Estimates, from a fitted model

For each compound: ML-estimated elastic stiffness constant C11 [GPa]; ML-estimated isotropic shear modulus [GPa]; ML-estimated thermal conductivity [W/(m K)]; ML-estimated bulk modulus [GPa]
Si6Ni6Rh | 277 78 19.1 180
Ni2TeS | 149 34 14.1 90
Sr2SF2 | 112 38 4.26 63
FeAl2Se4 | 77 21 2.94 41
MgBrF | 99 24 3.77 40
Rh0.7Fe0.3 | 324 110 40.8 220
CsLi2B2H9 | 25.3 7.9 1.59 14
Tl13Ge4As3S19 | 38.1 9 0.409 23
Zn0.4Ni0.6F2 | 146 44 5.2 110
In0.94Al0.06PS4 | 40.2 13 1.83 24
HoNi2B2Ru | 348 100 19.1 210
Au0.4Cu0.6 [Fm-3m, #225] | 183 40 203 160
ScTi3 [Pm-3m, #221] | 133 41 16.3 90
Si4Co3Pb6C3O23 | 112 35 1.36 76
molybdenum monocarbide | 618 240 130 350
GdAl3B4Se12 | 66 17 1.40 38
HfC0.783N0.087 | 468 170 30.7 230
MgBe13V7Pt2 | 290 100 20.1 160
Al4Se3S3 | 58 22 2.47 37
Nd2Cd7Ge5 | 114 35 4.94 65
Cr0.8Fe0.2 | 327 110 10.2 200
Ga3Ag5B6O16 | 166 38 2.50 110
Ag0.9Au0.1 | 138 33 294 110
Lu0.72Dy0.28VO4 | 246 53 6.3 140
Er2Zr2O7 [Fd-3m, #227] | 315 90 1.88 170
Ni2Sn | 218 50 29.7 160
SmCo2B2C | 304 80 22.4 180
ZrIn0.091N0.819 | 363 110 12.7 200
CdCa3O4 | 217 71 7.1 120
NbCu0.003Ag0.027S2 [P6_3/mmc, #194] | 177 31 6.4 55
Cr0.4Ni0.6 | 281 100 34.2 190
Fe1.93Ni2.07 | 262 79 144 180